Neural-network predictions for real and hypothetical materials

With ML-r2SCAN, we obtain for Be3VTe3S (P-1, triclinic) an εs of 9.7.
With ML-r2SCAN+U and HSE06, we obtain for FeSb3O6 (P6_3/mmc, hexagonal) an εs of 17.9.
Calculations on Sr2Ba3Sb4 (P2_1/c, monoclinic) with ML-r2SCAN yield an εs of 19.5.
With ML-r2SCAN, we obtain for SrSiTeO6 (P312, trigonal) an εs of 8.8.